Neural-network predictions for possibly hypothetical materials

With ML-r2SCAN+rVV10, we obtain for a (100)-oriented surface of orthorhombic beryllium zinc selenide (BeZnSe2) (space group Pna2_1) (from the bulk band edges) an ionization potential of 6.04 eV.

Calculations on a (10-11)-oriented surface of rhombohedral yttrium iron rhodium arsenide (YFe3RhAs12) (space group R-3) (from the bulk band edges) with ML-r2SCAN meta-GGA yield an ionization potential of 4.59 eV.

Calculations on a (411)-oriented surface of tetragonal potassium gold oxide (KAuO) (space group I4/mmm) (from the bulk band edges) with ML-HSE06 hybrid DFT yield an ionization potential of 4.43 eV.

Calculations on a (0001)-oriented surface of rhombohedral strontium scandium molybdenum oxide (Sr3ScMoO6) (space group R-3c) (from the bulk band edges) with ML-r2SCAN meta-GGA yield an ionization potential of 3.42 eV.